| formula | space group | method | vibrational free energy F_vib at T = 200 K [meV per atom] |
|---|---|---|---|
| ErGe₃Ni | Cmmm | ML-r2SCAN | 5 |